Estimates, from a fitted model

The ML-estimated average volume per atom of AgH3O8SU has a value of 12.13 Å³/atom.